Learned estimates of DFT results for possibly hypothetical materials (not first-principles results)

| compound | functional | remark | electron barrier [eV] |
|---|---|---|---|
| Nb₂Zr₂O₉/InP heterojunction | ML-r2SCAN with hybrid band edges | a learned potential made the glass; this method failed a lab check | 1.52 |
| Ti₀.₉Sc₀.₁O₁.₉₅/WS₂ monolayer heterojunction | ML-r2SCAN with hybrid band edges | a learned potential made the glass; this method failed a lab check | 0.11 |
| Al₀.₇Ga₀.₃O₁.₅/InSb heterojunction | ML-r2SCAN with hybrid band edges | a learned potential made the glass; this method failed a lab check | 2.50 |
| Be₀.₇Si₀.₃O₁.₃/4H-SiC heterojunction | ML-r2SCAN with hybrid band edges | a learned potential made the glass; this method failed a lab check | 2.29 |
| Ta₀.₈Rh₀.₂O₂.₃/GaN heterojunction | ML-r2SCAN with hybrid band edges | a learned potential made the glass; this method failed a lab check | 1.10 |
| Sr₀.₈Mg₀.₂O₁.₂/GaN heterojunction | ML-r2SCAN with hybrid band edges | a learned potential made the glass; this method failed a lab check | 1.30 |
| amorphous In0.7Si0.3O1.65 on monolayer MoS2 | ML-r2SCAN with hybrid band edges | a learned potential made the glass; this method failed a lab check | -0.14 |
| SrO/MoS₂ monolayer heterojunction | ML-r2SCAN with hybrid band edges | a learned potential made the glass; this method failed a lab check | 2.73 |